Machine-learning estimates, not calculations

Compound, Theory, Remark, Work of separation [J/m²]
tetragonal Zr5Te4 (100)/B3 AlSb (110) interface, estimated r²SCAN+rVV10, this method failed a lab check: work of separation, 0.44
tetragonal TiGa3 (001)/tetragonal CuAl2 (101) interface, estimated r²SCAN+rVV10, -, 2.65
P-62m Pt2Ge(10-10) on C2221 Y3TaO7(110), estimated r²SCAN+rVV10, this method failed a lab check: work of separation, 1.68
I4/mmm VNi3(101) on Cmce Ga(111), estimated r²SCAN+rVV10, -, 4.05
hexagonal Pt2Si3 (0001)/orthorhombic HfSi (001) interface, estimated r²SCAN+rVV10, -, 3.12
P-62m TaN(10-10) on R-3 Pd20Te7(11-20), estimated r²SCAN+rVV10, -, 3.22
Pnma NiGe(001) on P21/m NbSe3(001), estimated r²SCAN+rVV10, -, 0.98
cubic LiZn (111)/fcc Cu (100) interface, estimated r²SCAN+rVV10, -, 2.25
body-centered cubic W (110)/orthorhombic PdP2O6 (010) interface, estimated r²SCAN+rVV10, this method failed a lab check: work of separation, 1.41
Mg (0001) on top of Ti-ended orthorhombic perovskite-structured CaTiO3 (010), estimated r²SCAN+rVV10, this method failed a lab check: a work of adhesion's change between two substrates, 1.19
cubic MgAg (100)/antiferroelectric PbZrO3 (001) interface, estimated r²SCAN+rVV10, this method failed a lab check: work of separation, 1.13
tetragonal WSi2 (101)/cubic Laves phase YRh2 (110) interface, estimated r²SCAN+rVV10, -, 4.09
Fddd TiSi2(111) on P63/mcm Hf5Ge3(10-11), estimated r²SCAN+rVV10, -, 3.21
hexagonal ZrB2 (11-20)/tetragonal TaAs (001) interface, estimated r²SCAN+rVV10, -, 4.99
cubic YB6 (111)/trigonal ZrS2 (0001) interface, estimated r²SCAN+rVV10, this method failed a lab check: work of separation, 0.53
tetragonal Nb4N5 (100)/tetragonal Hf2Ge (101) interface, estimated r²SCAN+rVV10, -, 2.99
rhombohedral As (0001)/body-centered cubic K (111) interface, estimated r²SCAN+rVV10, -, 0.68
cubic PbF2 (111)/monoclinic Nb2O5 (111) interface, estimated r²SCAN+rVV10, -, 1.06
Fm-3m Na2Se(110) on Pnma Sb2Se3(100), estimated r²SCAN+rVV10, -, 0.28
RuAl (110) on top of rock salt-structured SrO (110), estimated r²SCAN+rVV10, this method failed a lab check: a work of adhesion's change between two substrates, 1.46
tetragonal TiAl (001)/cubic antiperovskite Ca3PN (110) interface, estimated r²SCAN+rVV10, this method failed a lab check: work of separation, 0.93
cubic InAs (100)/skutterudite IrAs3 (100) interface, estimated r²SCAN+rVV10, -, 1.77
Fm-3m LiBr(100) on Pnma GeSe(100), estimated r²SCAN+rVV10, -, 0.27
I41/amd Sn(101) on Pm-3m TbZn(110), estimated r²SCAN+rVV10, -, 1.92
Fddd TiGe2(010) on P-3m1 SrMg2Bi2(0001), estimated r²SCAN+rVV10, this method failed a lab check: work of separation, 1.22
SnSe (100) (Pnma)/rhombohedral RbHoSe2 (10-14) interface, estimated r²SCAN+rVV10, -, 0.5
cubic Fe (110)/B1 MgO (100) interface, estimated r²SCAN+rVV10, this method failed a lab check: work of separation, 0.86
rhombohedral CuRhO2 (01-12)/cubic CrN (100) interface, estimated r²SCAN+rVV10, -, 2.99
tetragonal CuAl2 (110)/rhombohedral CuInO2 (01-12) interface, estimated r²SCAN+rVV10, this method failed a lab check: work of separation, 1.48
orthorhombic CaBr2 (010)/cubic SnF3 (100) interface, estimated r²SCAN+rVV10, -, 0.44
R-3c GaF3(10-14) on R-3c AlF3(01-12), estimated r²SCAN+rVV10, -, 1.3
orthorhombic Sr2PdO3 (001)/orthorhombic Gd3GaO6 (110) interface, estimated r²SCAN+rVV10, -, 1.14